Q: What does ML-r²SCAN and r²SCAN+rVV10 give for BaLaAgTeS2 (P2_1/c, No. 14)?
A: The total (electronic + ionic) dielectric constant is 14.5.

Q: What does ML-r²SCAN with HSE06 band edges give for an aluminum atom occupying a titanium lattice site (AlTi) in TiO2 (P3_221, No. 154) (under the most favorable growth conditions for the defect) (remark: further charges may be stable)?
A: The energy of defect formation with the Fermi level at the gap centre is 0.86 eV.

Task: estimate the ML-r²SCAN+rVV10 with HSE06 band edges result for trigonal HfTe2(0001)/monoclinic ZnSiO3(010) (remark: this method failed a lab check).
Answer: n-SBH 2.33 eV

Q: What does ML-r²SCAN+rVV10 with HSE06 band edges give for the trigonal SnS2(0001)/cubic SrF2(111) interface?
A: The VBO (SnS2 relative to SrF2) is 2.09 eV.